# Machine-learning estimates for materials that may not exist (not simulated directly)

| Compound | Symmetry | Theory | Shear modulus [GPa] |
|---|---|---|---|
| Au5In4Sn | I4/m | ML-r2SCAN meta-GGA | 13.9 |
| AuTaSbS5 | Imm2 | ML-r2SCAN+rVV10 | 17.0 |